Learned estimates of DFT results.

Calculations on KSbCl6 (F-43m) with ML-hybrid DFT (HSE06) yield an estimated band gap of 2.77 eV.

With ML-r2SCAN with hybrid band edges, we obtain for amorphous AlBO3/1L MoTe2 (remark: a learned potential made the glass; this method failed a lab check) an electron barrier of 2.15 eV.

Calculations on a-B0.58La0.23Ba0.19O0.432N0.648 with ML-r2SCAN+rVV10 (remark: a learned potential made the glass) yield a formation energy of -2.00 eV/atom.

With ML-DFT (r2SCAN), we obtain for a-Si0.77Sc0.12Mg0.11O1.447N0.255 (remark: a learned potential made the glass) a formation energy of -2.67 eV/atom.